- LiRb2SrBr5 (Cmc2_1, no. 36): ML-r²SCAN with spin–orbit coupling CB spin splitting 0.0 meV